| crystal | symmetry | method | result |
|---|---|---|---|
| orthorhombic Sr₃CrSn₄C₆N₂ | Cmcm | ML-r2SCAN, quasi-harmonic to first order | r²SCAN orientation-averaged coefficient of linear thermal expansion at room temperature 10 ppm/K |
| monoclinic C₁₄H₁₄CoO₇ | C2/c | ML-r2SCAN+rVV10 | CBM effective mass 8 m_0 |